Properties predicted by machine learning for possibly hypothetical materials (not simulated directly)

When SrZnZr2N4 (space group Cmcm, orthorhombic) is calculated with ML-r2SCAN+rVV10, the modulus of rigidity is 105 GPa.

We ran ML-r2SCAN on CrPd9Bi2 (space group P4/mmm, tetragonal) and found that its modulus of rigidity is 46 GPa.

When Ni2CoS3 (space group P21/m) is calculated with ML-r2SCAN+rVV10, the modulus of rigidity is 25 GPa.

When Cu2HfTe4 (space group I-42m, tetragonal) is calculated with ML-r2SCAN+D4, the modulus of rigidity is 10 GPa.

We ran ML-r2SCAN on FeCo2B2 (space group Cmmm, orthorhombic) and found that its modulus of rigidity is 136 GPa.

We ran ML-r2SCAN+rVV10 on Y5Zr3MoN9 (space group P42/m, tetragonal) and found that its modulus of rigidity is 141 GPa.

We ran ML-r2SCAN on Cu2CoH6 (space group Pnnm) and found that its modulus of rigidity is 35 GPa.

We ran ML-r2SCAN on Ca8Mg7Zn14Te2Se28 (space group Immm) and found that its modulus of rigidity is 27 GPa.

When Ta3Ga8Zr5 (space group Cmmm, orthorhombic) is calculated with ML-r2SCAN, the modulus of rigidity is 80 GPa.

We ran ML-r2SCAN on Hf3V2Si6Sn5 (space group R3) and found that its modulus of rigidity is 79 GPa.

We ran ML-r2SCAN+rVV10 on Tl7InBi6Sb2 (space group C2/c) and found that its modulus of rigidity is 10 GPa.

When Rh2AuGa (space group P4/mmm, tetragonal) is calculated with ML-r2SCAN, the modulus of rigidity is 63 GPa.

We ran ML-r2SCAN on K3Mg2Ni9AsP6 (space group P2/m, monoclinic) and found that its modulus of rigidity is 31 GPa.

We ran ML-r2SCAN on Ba2Pt7 (space group R-3m) and found that its modulus of rigidity is 55 GPa.

When BaMg2H6 (space group P4/mmm, tetragonal) is calculated with ML-r2SCAN, the modulus of rigidity is 29 GPa.

When ordered Mg0.5Zn0.5Co2S4 (space group F-43m, cubic) is calculated with ML-r2SCAN, the modulus of rigidity is 54 GPa.

When YSc2Si (space group Immm) is calculated with ML-r2SCAN, the modulus of rigidity is 47 GPa.

We ran ML-r2SCAN on LaScTe2S2 (space group P1, triclinic) and found that its modulus of rigidity is 23 GPa.

We ran ML-PBEsol on MgBe5 (space group P6/mmm, hexagonal) and found that its modulus of rigidity is 84 GPa.

When Lu2CdO4 (space group Fd-3m, cubic) is calculated with ML-r2SCAN, the modulus of rigidity is 50 GPa.

When Li2NiGe2 (space group I41/amd, tetragonal) is calculated with ML-r2SCAN, the modulus of rigidity is 40 GPa.

When ordered CaMg0.5Zn1.5As2 (space group P42/mcm, tetragonal) is calculated with ML-r2SCAN+rVV10, the modulus of rigidity is 30 GPa.

When Y2Ni2Sn (space group P4/mbm, tetragonal) is calculated with ML-PBEsol, the modulus of rigidity is 39 GPa.

We ran ML-PBEsol on ScCuZn4 (space group P-6m2, hexagonal) and found that its modulus of rigidity is 57 GPa.